Crystal; Space group; System; Method; Remark; Result
Cmcm NiB(010) on Fdd2 Au2O3(010); -; -; ML-r2SCAN+rVV10; this method failed a lab check; W_sep 2.96 J/m^2
TbAu2TlAs2; P21/m; -; ML-DFT-r2SCAN; -; intrinsic resistivity at 300 K 82 μΩ-cm
TlNi2GeO3(AsO4); R-3; -; ML-r2SCAN+U; -; shear modulus μ 30.9 GPa
LaBi(100) contact on ZnGeAs2(110); -; -; ML-r2SCAN+rVV10 with HSE06 band edges; this method failed a lab check; barrier height Φ_Bn 0.56 eV
CsRbNaH3; P21/m; -; ML-DFT-r2SCAN; -; hole eff. mass 2.47 m_0
TaVO5(010) deposited on Te2O5(001); -; -; ML-r2SCAN+rVV10 with HSE06 band edges; -; VBO (film − the substrate) -0.15 eV
Re2IrB6; P-62m; (10-10)-oriented surface; ML-DFT-r2SCAN; -; surface energy per unit area 2.98 J/m^2
K2TlOF5; C2/c; -; ML-r2SCAN+U; without LO-TO splitting; highest optical phonon frequency at Γ 1037 cm^-1
a-Si27.8Ba5.1Sr3.2O63.9; -; -; ML-DFT-HSE06; a learned potential made the glass; predicted band gap including tail states 5.42 eV
HgCdAl4Te8; C2; -; ML-r2SCAN+rVV10; -; hole eff. mass 0.76 m_0
AgGaTe2(101)/hexagonal CdS(11-20); -; -; ML-r2SCAN+rVV10; this method failed a lab check; W_sep 0.44 J/m^2
Fr2SiTe3; C2/m; -; ML-r2SCAN+rVV10; -; K_0 12.7 GPa